Estimates for ideal, clean interfaces

1. film of cubic PmPo(100) on cubic YIr2(111): estimated r2SCAN+rVV10 work of separation 2.19 J/m²